Calculated results with some random noise added

approximate HSE06 gives substitutional scandium on the hafnium sublattice next to tantalum replacing a hafnium atom in monoclinic HfO2 [P21/c] a thermodynamic charge transition level (0/-1) from the valence band of 4.77 eV.